Estimated by a model fitted to DFT

Q: What does ML-predicted r²SCAN+rVV10 give for R-3m Ca2PI(10-14) on Pnma ThS2(100)?
A: The work of separation W_sep is 0.55 J/m².

Q: What does ML-predicted r²SCAN+rVV10 give for a cubic Laves phase NdMg2 (111)/B35 CoSn (0001) stack?
A: The work of separation W_sep is 3.16 J/m².

Task: estimate the ML-predicted r²SCAN+rVV10 result for the Ta-terminated tungsten carbide-structured TaN (10−12)–La (001) interface (remark: this method has passed no lab check, and failed one on pairs that react).
Answer: work of separation W_sep 2.71 J/m²

Q: What does ML-predicted r²SCAN+rVV10 give for a cubic ZrRu (110)/hexagonal Mg (10-10) stack?
A: The work of separation W_sep is 2.56 J/m².

Q: What does ML-predicted r²SCAN+rVV10 give for a hexagonal WC (10-10)/tetragonal KInTe2 (100) stack (remark: this method failed a lab check: work of separation)?
A: The work of separation W_sep is 0.69 J/m².

Task: estimate the ML-predicted r²SCAN+rVV10 result for a tetragonal Co2B (110)/α-Co2Si (001) stack.
Answer: work of separation W_sep 4.87 J/m²

Task: estimate the ML-predicted r²SCAN+rVV10 result for the rutile-structured TiO2 (100)–Cu3Au (111) interface (remark: this method failed a lab check: a work of adhesion's change between two substrates).
Answer: work of separation W_sep 0.76 J/m²

Q: What does ML-predicted r²SCAN+rVV10 give for F-43m AlP(110) on I-42d CuAlS2(110)?
A: The work of separation W_sep is 1.86 J/m².

Q: What does ML-predicted r²SCAN+rVV10 give for a β-Li3Sb (111)/rutile-type CoF2 (100) stack?
A: The work of separation W_sep is 1.19 J/m².

Q: What does ML-predicted r²SCAN+rVV10 give for an orthorhombic InGaN2 (100) [wurtzite (11-20)]/PuBr3-type DyCl3 (001) stack?
A: The work of separation W_sep is 0.54 J/m².

Q: What does ML-predicted r²SCAN+rVV10 give for a rhombohedral La4Ti3O12 (10-14)/cubic ZnS (100) stack?
A: The work of separation W_sep is 1.26 J/m².

Q: What does ML-predicted r²SCAN+rVV10 give for Ca(111) on BeO(11−20) (wurtzite structure) (remark: this method failed a lab check: a work of adhesion's change between two substrates)?
A: The work of separation W_sep is 0.58 J/m².